Properties predicted by machine learning for materials that may not exist

ML-r2SCAN run on Ti2GaCo2GeRu2 (space group P63/mmc, hexagonal), (10-10) slab finished: E_vac − EF = 4.46 eV
ML-r2SCAN+rVV10 with HSE06 band edges run on α-Al (110) on top of cubic PbS (111) (remark: this method failed a lab check) finished: n-type SBH = -0.14 eV
ML-r2SCAN+rVV10 with HSE06 band edges run on fcc Pt (111) on top of hexagonal SrTa4O11 (11-22) (remark: this method failed a lab check) finished: n-type SBH = 2.24 eV
ML-r2SCANh run on KSrBAs8O23 (space group Cc, monoclinic) (remark: without LO-TO splitting) finished: highest optical phonon frequency at Γ = 1092 1/cm
an ML model of the study of a defect (r2SCAN, against HSE06's band edges) run on SrGa2O4 (space group R-3, rhombohedral), interstitial lithium atom (Li_i) (remark: further charges may be stable) finished: defect formation energy at mid-gap under the most favorable growth conditions = -0.79 eV
ML-HSE06 on a learned potential's paths run on Rb2PdTe3O12 (space group R-3m), Te migration by the vacancy mechanism, charge: 1, path: the easiest finished: Em = 2.31 eV
ML-r2SCAN+rVV10 run on Y (0001) on top of S-terminated Ti2SC (0001) (211 MAX structure) (remark: this method failed a lab check) finished: separation work = 3.41 J/m2
ML-HSE06 + spin-orbit coupling run on Hg0.3125Zn0.4375Cd0.25S/In0.75Al0.25P on GaAs(110) (remark: this method failed a lab check) finished: VBM of the first layer relative to the second layer = -0.68 eV